Sn in Co at 900 K; ML-r2SCAN; GB segregation free energy: -0.63 eV
MgSrCu$_2$S$_2$F$_2$ (P4mm); ML-r2SCAN; clamped-ion dielectric permittivity ε(∞): 4.95
amorphous Se$_{64}$Ge$_{23}$As$_{13}$; ML-r2SCAN+D3 (remark: a learned potential made the glass); ΔE$_{form}$: -0.13 eV atom⁻¹
La$_4$PdIn$_3$ (P$\bar{3}$m1); ML-r2SCAN; Drude plasma frequency: 2.61 eV
Ba$_5$CaO$_6$ (C2/m), (001) face; ML-r2SCAN; surface energy: 0.50 J/m²
amorphous BaO-SiO$_2$-Nb$_2$O$_5$ (20.3 mol% SiO$_2$ and 7 mol% Nb$_2$O$_5$, balance BaO); ML-r2SCAN (remark: a learned potential made the glass); total dielectric constant (electronic + ionic): 14.9
Ta$_2$CN (Pm); ML-r2SCAN, quasi-harmonic to first order; average linear CTE at 300 K (r2SCAN): 4.9 ×10⁻⁶ K⁻¹
Sr$_2$ScYO$_5$ (P$\bar{1}$), scandium antisite on the yttrium site, in the growth regime where the defect forms most readily; ML-r2SCAN with HSE06 band edges (remark: further charges may be stable); formation energy for E$_F$ in the middle of the band gap: 0.16 eV